ML-r2SCAN predicts that LuRhGe [Pnma] (remark: probably metallic, and in good metals electrons carry most of the heat) has a minimum lattice thermal conductivity κ_min of 0.773 W/m-K.
ML-r2SCAN gives Al10V9Mo9Ru6O6 [P4/mmm] (remark: probably metallic, and in good metals electrons carry most of the heat) a minimum lattice thermal conductivity κ_min of 1.55 W/m-K.
ML-r2SCAN gives LaPdAl4 [P6/mmm] (remark: probably metallic, and in good metals electrons carry most of the heat) a minimum lattice thermal conductivity κ_min of 0.92 W/m-K.
ML-r2SCAN predicts that Sc4IrPd2Ga [R-3m] (remark: probably metallic, and in good metals electrons carry most of the heat) has a minimum lattice thermal conductivity κ_min of 0.792 W/m-K.
ML-r2SCAN+rVV10 predicts that Ni5Rh6Se13 [P4/nmm] (remark: probably metallic, and in good metals electrons carry most of the heat) has a minimum lattice thermal conductivity κ_min of 0.734 W/m-K.
ML-r2SCAN predicts that CoPd5Sb [P4/mmm] (remark: probably metallic, and in good metals electrons carry most of the heat) has a minimum lattice thermal conductivity κ_min of 0.806 W/m-K.
ML-r2SCAN+rVV10 gives AgTe2 [P-3m1] (remark: probably metallic, and in good metals electrons carry most of the heat) a minimum lattice thermal conductivity κ_min of 0.410 W/m-K.
ML-r2SCAN predicts that Sc2SnGaAs [C2/m] (remark: probably metallic, and in good metals electrons carry most of the heat) has a minimum lattice thermal conductivity κ_min of 0.743 W/m-K.